Estimated by a model fitted to DFT

## hexagonal BN(0001) deposited on cubic Rb2TeCl6(111)
ML-predicted r2SCAN+rVV10 results
interface separation energy: 0.29 J m⁻²

## P-3m1 Sc2C(01-11) on Pm-3m LaPb3(111)
ML-predicted r2SCAN+rVV10 results
interface separation energy: 1.86 J m⁻²

## cubic SrS(100) deposited on cubic C(111)
ML-predicted r2SCAN+rVV10 results
interface separation energy: 1.08 J m⁻²

## cubic TmMg(100) deposited on cubic MgAu(100)
ML-predicted r2SCAN+rVV10 results
interface separation energy: 2.97 J m⁻²

## orthorhombic Pd3S(001) deposited on cubic Rb2PbCl6(111)
ML-predicted r2SCAN+rVV10 results
remark: this method failed a lab check: work of separation
interface separation energy: 1.4 J m⁻²

## tetragonal Hf2Si(001) deposited on hexagonal Ru(0001)
ML-predicted r2SCAN+rVV10 results
interface separation energy: 5.06 J m⁻²

## Pm-3m CuAu3(110) on I-42d CuInS2(103)
ML-predicted r2SCAN+rVV10 results
remark: this method failed a lab check: work of separation
interface separation energy: 1.56 J m⁻²

## Fd-3m LiGa(111) on Pm-3m VIr3(100)
ML-predicted r2SCAN+rVV10 results
interface separation energy: 3.44 J m⁻²

## fcc Cu(111) deposited on CrSi2-type NbGe2(10-10)
ML-predicted r2SCAN+rVV10 results
interface separation energy: 2.61 J m⁻²

## orthorhombic YGe3(001) deposited on hexagonal YSi2(10-10)
ML-predicted r2SCAN+rVV10 results
interface separation energy: 1.61 J m⁻²

## cubic ErSb(100) deposited on cubic ScPd3(110)
ML-predicted r2SCAN+rVV10 results
interface separation energy: 2.42 J m⁻²

## tetragonal MnF2(100) deposited on β-TeO3(0001)
ML-predicted r2SCAN+rVV10 results
interface separation energy: 1.04 J m⁻²

## NaCl-type NaI(100) deposited on tetragonal PdS(101)
ML-predicted r2SCAN+rVV10 results
interface separation energy: 0.5 J m⁻²

## bct In(101) deposited on monoclinic TaSb2(20-1)
ML-predicted r2SCAN+rVV10 results
interface separation energy: 1.21 J m⁻²

## hexagonal VB2(10-12) deposited on CrB-type TaB(001)
ML-predicted r2SCAN+rVV10 results
interface separation energy: 4.68 J m⁻²

## tetragonal BaMoO4(001) deposited on tetragonal AgLaOS(102)
ML-predicted r2SCAN+rVV10 results
interface separation energy: 0.86 J m⁻²